Surrogate-model predictions

| formula | functional | remark | work of separation [J/m²] |
|---|---|---|---|
| Cu6Sn5(001) on niobium monoboride (111) | estimated r2SCAN+rVV10 | - | 3.06 |
| antimony(0001) on bismuth selenide (0001) | estimated r2SCAN+rVV10 | this method failed a lab check: work of separation | 0.4 |
| trinickel diselenide (01-12) on niobium arsenide (101) | estimated r2SCAN+rVV10 | - | 2.2 |
| ZrIr3(110) on Ba3SnO(100) | estimated r2SCAN+rVV10 | - | 2.89 |
| PaAs(100) on scandium monogermanide (001) | estimated r2SCAN+rVV10 | - | 1.46 |
| CuAu(110) on strontium fluoride (111) | estimated r2SCAN+rVV10 | this method failed a lab check: work of separation | 0.53 |
| hexagonal cobalt(10-11) on magnesium cyanamide (11-20) | estimated r2SCAN+rVV10 | this method failed a lab check: work of separation | 0.98 |
| Ti8Se3(001) on calcium(111) | estimated r2SCAN+rVV10 | - | 1.71 |